Machine-learning estimates, not calculations

[ML-estimated r2SCAN+rVV10] Fm-3m LiBr(100) on Cmc21 Bi2GeO5(110): work of interfacial separation = 0.3 J/m2
[ML-estimated r2SCAN+rVV10] hexagonal BeO (11-20)/cubic Li2Te (110): work of interfacial separation = 0.3 J/m2
[ML-estimated r2SCAN+rVV10] cubic KBr (110)/cubic Rb2O (110): work of interfacial separation = 0.7 J/m2
[ML-estimated r2SCAN+rVV10] cubic TmAu (110)/hexagonal LaZn5 (11-21): work of interfacial separation = 2.3 J/m2
[ML-estimated r2SCAN+rVV10] Ce(111) on TaN-ended Ta2N(11−21) (ε-Fe2N structure) (remark: this method has passed no lab check, and failed one on pairs that react): work of separation (WoS) = 3.1 J/m2
[ML-estimated r2SCAN+rVV10] face-centered cubic Au (100)/cubic Mo3Si (100): work of interfacial separation = 3.4 J/m2
[ML-estimated r2SCAN+rVV10] Fd-3m YPt2(110) on Im-3 CoSb3(110) (remark: this method failed a lab check: work of separation): work of interfacial separation = 2.5 J/m2
[ML-estimated r2SCAN+rVV10] α-Al (110)/hexagonal Tc (10-10): work of interfacial separation = 3.7 J/m2
[ML-estimated r2SCAN+rVV10] P21/m ZrSe3(001) on P63mc GaN(11-20): work of interfacial separation = 0.4 J/m2
[ML-estimated r2SCAN+rVV10] Fd-3m LaRu2(100) on Pm-3n Nb3Au(100): work of interfacial separation = 4.6 J/m2
[ML-estimated r2SCAN+rVV10] tetragonal Ni3P (110)/rutile-type RuO2 (110): work of interfacial separation = 1.7 J/m2
[ML-estimated r2SCAN+rVV10] ζ-Fe2N-type W2C (010)/cubic LaRh2 (111): work of interfacial separation = 3.8 J/m2
[ML-estimated r2SCAN+rVV10] Ag(001) on B-ended YB2(0001) (aluminium diboride structure) (remark: this method has passed no lab check, and failed one on pairs that react): work of separation (WoS) = 3.1 J/m2
[ML-estimated r2SCAN+rVV10] Fe2P-type Pd2Si (11-21)/monoclinic Pt3Si (110): work of interfacial separation = 3.2 J/m2
[ML-estimated r2SCAN+rVV10] monoclinic BiVO4 (010)/tetragonal K2PdCl4 (001): work of interfacial separation = 0.2 J/m2
[ML-estimated r2SCAN+rVV10] face-centered cubic Ni (100)/cubic ZrN (100): work of interfacial separation = 3 J/m2